Learned estimates of DFT results

orthorhombic barium tin oxide (BaSn2O3) (space group Pnma); ML-r2SCAN meta-GGA; first-order pressure coefficient of the electronic gap: -74 meV/GPa